Properties predicted by machine learning for possibly hypothetical materials.

[ML-r²SCAN] Cu2AuCo7 (P-4m2), neutral Cu vacancy, Cu-rich: energy of formation = 1.06 eV
[ML-r²SCAN] AgInGa (Fmmm), neutral Ag vacancy, Ag-rich: energy of formation = 0.34 eV
[ML-r²SCAN] ScMg (Pm3̄m), Vac_Sc×, Sc-rich: energy of formation = 1.73 eV
[ML-r²SCAN] La₂W₂C₃ (P2₁/c), Vac_W×, W-rich: energy of formation = 3.19 eV
[ML-r²SCAN+rVV10] FeTi36Te35 (P-6m2), neutral Te vacancy, Te-rich: energy of formation = 3.19 eV
[ML-r²SCAN] La₂GaSi₃ (Imm2), Vac_La×, La-rich: energy of formation = 3.73 eV
[ML-HSE06] PbP₂O₆ (P3̄1m), Vac_O×, O-rich: energy of formation = 4.84 eV
[ML-r²SCAN] Al₅Nb₃O₁₂ (P3̄c1), Vac_Nb×, Nb-rich: energy of formation = 3.32 eV
[ML-r²SCAN+U] CsFeOsO₆ (P312), Vac_O×, O-rich: energy of formation = 1.05 eV
[ML-r²SCAN] Lu₂O₃ (R3̄c), Vac_O×, O-rich: energy of formation = 7.17 eV
[ML-r²SCAN] AgIn₂AsS₂ (I4̄m2), Vac_S×, S-rich: energy of formation = 2.26 eV
[ML-r²SCAN] MgPdPt₂O₆ (Cmmm), Vac_O×, O-rich: energy of formation = 2.81 eV
[ML-r²SCAN] Ba₄Si₇ (C2/m), Vac_Si×, Si-rich: energy of formation = 0.68 eV
[ML-r²SCAN+U] CoMoTeO₆ (P2₁2₁2), Vac_O×, O-rich: energy of formation = 3.46 eV
[ML-r²SCAN] NbCoC₂ (Amm2), Vac_C×, C-rich: energy of formation = 0.20 eV
[ML-r²SCAN] Li₆B₄O₉ (P2₁/c), Vac_O×, O-rich: energy of formation = 6.14 eV
[ML-r²SCAN] Cu₄NiSi₂S₇ (P1), Vac_Cu×, Cu-rich: energy of formation = 0.50 eV
[ML-r²SCAN] CeCuAgIn (F4̄3m), Vac_Ce×, Ce-rich: energy of formation = 2.24 eV
[ML-r²SCAN] YSF (P4/nmm), Vac_S×, S-rich: energy of formation = 3.83 eV
[ML-r²SCAN] HfNiSi (Pnma), Vac_Si×, Si-rich: energy of formation = 4.03 eV
[ML-r²SCAN] BaAl₄Sb₂O₁₂ (I4/m), Vac_O×, O-rich: energy of formation = 4.19 eV
[ML-r²SCAN] CdAlGeAs₃ (I4̄), Vac_Al×, Al-rich: energy of formation = 3.51 eV
[ML-r²SCAN] YIrIn (F4̄3m), Vac_Ir×, Ir-rich: energy of formation = 0.81 eV
[ML-r²SCAN+rVV10] LaGaTe₂ (Cmcm), Vac_Ga×, Ga-rich: energy of formation = 0.39 eV
[ML-r²SCAN] HfSi₄PdSe₆O₆ (Cc), Vac_O×, O-rich: energy of formation = 4.76 eV
[ML-r²SCAN+rVV10] ordered CdSe₀.₇₅S₀.₂₅ (P3₂21), Vac_Cd×, Cd-rich: energy of formation = 3.03 eV
[ML-r²SCAN] TaMoN₂ (P6̄m2), Vac_Ta×, Ta-rich: energy of formation = 0.88 eV
[ML-r²SCAN+U] RbFeBNb₂O₈(OH) (P2₁/c), Vac_O×, O-rich: energy of formation = 3.58 eV
[ML-r²SCAN+rVV10] Cd₄BeSe₅ (I4̄), Vac_Se×, Se-rich: energy of formation = 2.75 eV
[ML-r²SCAN] Eu₂SF₂ (P3̄m1), Vac_Eu×, Eu-rich: energy of formation = 3.44 eV
[ML-r²SCAN] PdIS (P2₁3), Vac_Pd×, Pd-rich: energy of formation = 1.06 eV
[ML-r²SCAN+U] NiPtF6 (R-3), neutral Pt vacancy, Pt-rich: energy of formation = 9.74 eV